Estimates for ideal, clean interfaces

Compound & Theory & Remark & Result \\
\hline
fcc Cu (111)/cubic ScPt$_{3}$ (100) junction & ML-estimated r²SCAN+rVV10 & - & separation work 3.7 J m⁻² \\
Y(0001) on La-ended La2SiO5(010) (X1 oxyorthosilicate structure) & ML-estimated r²SCAN+rVV10 & this method failed a lab check: a work of adhesion's change between two substrates & ideal work of separation (W$_{sep}$) 1.4 J m⁻² \\